Surrogate-model predictions for known or invented materials (not simulated directly)

ML-r2SCAN+rVV10 run on cubic LaAlO3(110)/hexagonal GaS(0001) interface (remark: this method failed a lab check) finished: interface separation energy = 0.3 J/m^2
ML-r2SCAN+rVV10 run on cubic Pt(100)/tetragonal BaTiO3(100) interface, coincidence cell 4 (remark: this method failed a lab check) finished: interface separation energy = 1.8 J/m^2
ML-r2SCAN+rVV10 run on cubic Fe(110)/orthorhombic Ru2Si(010) interface (remark: this method failed a lab check) finished: interface separation energy = 5.1 J/m^2
ML-r2SCAN+rVV10 run on orthorhombic As2O5(100)/cubic Ge(111) interface (remark: this method failed a lab check) finished: interface separation energy = 2.0 J/m^2